Estimated by a model fitted to DFT

{"compound": "zinc-blende GaAs", "space_group": "F-43m", "system": "Lu atom occupying a Ga site next to substitutional Na on the Ga sublattice", "method": "ML-estimated HSE06", "remark": "shallow levels aren't counted", "thermodynamic -1/-2 level above the valence band [eV]": 0.36}